Estimated by a model fitted to DFT

## m-hafnia, oxygen vacancy defect paired with the nitrogen interstitial
ML-predicted HSE06 hybrid DFT results
complex binding energy (isolated defects minus complex) for Vac_O (q = +2) + N_i (q = -1) -> (Vac_O-N_i) (q = +1): 2.39 eV

## 4H-silicon carbide (P63mc), bismuth substituting for silicon paired with the nickel interstitial
ML-estimated HSE06 hybrid DFT results
complex binding energy (isolated defects minus complex) for Bi_Si (q = -1) + Ni_i (q = 0) -> (Bi_Si-Ni_i) (q = -1): 0.49 eV

## corundum (aluminum oxide), aluminum vacancy defect paired with the beryllium interstitial
ML-predicted HSE06 hybrid DFT results
complex binding energy (isolated defects minus complex) for Vac_Al (q = -3) + Be_i (q = 0) -> (Vac_Al-Be_i) (q = -3): 0.81 eV